Predictions of a model fitted to DFT (not first-principles results):

When NdRu2Si2 (I4/mmm) is calculated with ML-r2SCAN meta-GGA (remark: 4f levels left out), the predicted electronic band gap is 0.00 eV.
We ran ML-r²SCAN+rVV10 on Cs2CdIn4GeTe6S (P-1) and found that its modulus of elasticity in shear is 9.0 GPa.
We ran ML-r2SCAN meta-GGA on ScPd on CdTe(110) and found that its energy per unit interface area is -0.01 J/m^2.
We ran ML-r²SCAN+U on BaSr7Mn2Ti6O24 (Amm2) and found that its ΔHf is -3.25 eV/atom.
We ran ML-r2SCAN meta-GGA on BaSbO2Cl (Cmcm) and found that its isotropic average of the lattice thermal conductivity tensor at 300 K without isotopic disorder (phonon Boltzmann equation, r2SCAN meta-GGA) is 4.0 W/m·K.
When GaAs0.4375Sb0.5625/Al0.6875Ga0.3125As0.3125Sb0.6875 on Al0.125Ga0.875As(001) is calculated with ML-HSE06 + SOC (remark: this method failed a lab check), the barrier height for holes going from the first layer to the second layer is 0.16 eV.
When RaAg2S2 (P-3m1) is calculated with ML-r2SCAN meta-GGA, the static dielectric constant ε0 is 14.9.
We ran ML-r²SCAN+rVV10 on Tl(0001) on Sr-ended SrHfO3(010) (orthorhombic perovskite structure) (remark: this method failed a lab check) and found that its interface separation energy is 0.57 J/m^2.